Surrogate-model predictions

At the ML-predicted r2SCAN+rVV10 level, the AlP(110) [F$\bar{4}$3m]/Se(10$\bar{1}$0) [P3$_1$21] interface shows a separation work of 0.58 J/m².